{"compound": "SiO2(001) (P4_12_12)/VFeSb(110) interface", "method": "ML-r2SCAN+rVV10 with HSE06 band edges", "valence band offset E_v(film) − E_v(substrate) [eV]": -3.71}
{"compound": "VCu4Au5", "space_group": "P4/mmm", "method": "ML-r2SCAN meta-GGA", "bare plasma frequency ω_pl [eV]": 5.27}
{"compound": "Rb2NiAlP2", "space_group": "P-6m2", "system": "Al and Ni on each other's sites, charge: 0", "method": "ML-r2SCAN meta-GGA", "energy required to interchange two atoms on nearby lattice sites [eV]": 1.35}
{"compound": "BCaPrSe4", "space_group": "C2/m, #12", "system": "v_Ca migration, ion charge: 2, path: the easiest", "method": "ML-r2SCAN+rVV10 on a learned potential's paths", "barrier height for migration [eV]": 0.82}
{"compound": "Sr6Ca2YO9", "space_group": "R-3", "method": "ML-r2SCAN+rVV10", "shear modulus of elasticity [GPa]": 68}
{"compound": "HgSiTe4Zn2", "space_group": "P4_322, #95", "system": "paired Zn-on-Hg and Hg-on-Zn antisites, charge: 0", "method": "ML-r2SCAN+rVV10", "energy required to interchange two atoms on nearby lattice sites [eV]": 0.08}
{"compound": "junction between GaAs0.8125P0.1875 and In0.25Al0.5Ga0.25P grown on AlAs(001)", "method": "ML-HSE06 + SOC", "remark": "this method failed a lab check", "conduction band offset E_c(second layer) − E_c(first layer) [eV]": -0.05}
{"compound": "junction between PbTiO3 and NaTa0.25Sb0.75O3 grown on K0.5Ag0.5Nb0.75Sb0.25O3(001)", "method": "an ML model of a dielectric-dependent hybrid + SOC", "remark": "this method failed a lab check", "valence band offset E_v(first layer) − E_v(second layer) [eV]": 1.68}